Learned estimates of DFT results

At the ML-HSE06 + SOC level, the interface of AlSb0.9375P0.0625 with InSb0.125As0.875, (110) orientation, at the in-plane lattice constant of CdS0.4375Se0.5625 (remark: this method failed a lab check) shows a CBO (second layer relative to the first layer) of -1.11 eV.
At the ML-HSE06 + SOC level, the interface of InP with Al0.5625In0.4375As, (001) orientation, at the in-plane lattice constant of InP (remark: this method failed a lab check) shows a CBO (second layer relative to the first layer) of 0.31 eV.
At the ML-HSE06 + SOC level, Si0.09375Ge0.90625/AlAs0.5625P0.4375 on In0.4375Ga0.5625P(001) (remark: this method failed a lab check) shows a CBO (second layer relative to the first layer) of -0.25 eV.
According to ML-HSE06 + SOC, In0.5Ga0.5As/Cd0.3125Mg0.6875Se on Zn0.25Cd0.75Se(001) (remark: this method failed a lab check) has a CBO (second layer relative to the first layer) of 0.73 eV.